Properties predicted by machine learning for possibly hypothetical materials

Formula & Space group & Theory & Predicted E_gap [eV] \\
\hline
orthorhombic Ba₁₂CrRu₂RhN₁₂ & Immm, #71 & ML-DFT-r2SCAN & 0.00 \\